Surrogate-model predictions

Within ML-r²SCAN+rVV10, a film of W5Si3 (100) on Mo3Al2C (100) is found to have a W_sep of 3.51 J/m2.
Within ML-r²SCAN+rVV10, a film of LaRh (010) on Co2Al9 (001) is found to have a W_sep of 1.99 J/m2.